Predictions of a model fitted to DFT for known or invented materials (not calculations):

When the (10$\bar{1}$2) surface plane of Ag$_{2}$Rb$_{13}$P$_{5}$ in P$\bar{3}$m1, trigonal is calculated with ML-r2SCAN+rVV10, the ionization energy is 1.68 eV.